Machine-learning estimates for known or invented materials (not calculations).

GdB2 on ZnTe(001) was studied in ML-r²SCAN with HSE06 band edges (remark: this method failed a lab check; 4f levels left out), where its n-type Schottky barrier equals 0.89 eV.